# Learned estimates of DFT results (not first-principles results)

- Cl6Cs2LiSc (R-3m): ML-r²SCAN+rVV10 (remark: without LO-TO splitting) top zone-centre optical mode 354 1/cm
- Ga2MgSe2Te2 (R-3m): ML-r²SCAN+rVV10 (remark: without LO-TO splitting) top zone-centre optical mode 324 1/cm
- Pa2N3H (C2/m): ML-r2SCAN (remark: without LO-TO splitting) top zone-centre optical mode 1172 1/cm
- Mg2O6RuY (P21/c): ML-r2SCAN (remark: without LO-TO splitting) top zone-centre optical mode 735 1/cm
- RbHfF5 (P21/c): ML-r²SCAN+rVV10 (remark: without LO-TO splitting) top zone-centre optical mode 617 1/cm
- S8ScTi5 (F-43m): ML-r2SCAN (remark: without LO-TO splitting) top zone-centre optical mode 386 1/cm
- CaGe4O12Y2 (P4/nbm): ML-HSE06 (remark: without LO-TO splitting) top zone-centre optical mode 893 1/cm
- Ge2Mo9N21Y7 (P42/n): ML-r2SCAN (remark: without LO-TO splitting) top zone-centre optical mode 762 1/cm
- CuMg15O16 (I4/mmm): ML-r²SCAN+U (remark: without LO-TO splitting) top zone-centre optical mode 623 1/cm
- Cs2KMo3Rb3Se12 (Cc): ML-r²SCAN+rVV10 (remark: without LO-TO splitting) top zone-centre optical mode 360 1/cm
- BeHgTe2 (Amm2): ML-r²SCAN+rVV10 (remark: without LO-TO splitting) top zone-centre optical mode 489 1/cm
- CaFe3O13P3 (P21/m): ML-r²SCAN+U (remark: without LO-TO splitting) top zone-centre optical mode 1191 1/cm